Machine-learning estimates, not calculations

According to ML-HSE06, tin substituting for hafnium next to interstitial chromium in baddeleyite-type HfO2 (remark: shallow levels aren't counted) has a ε(-2/-3) − E_V of 5.37 eV.

At the ML-estimated HSE06 level, the Hf_C-F_i pair in 4H-SiC shows a binding energy evaluated at the valence band's top of 1.37 eV.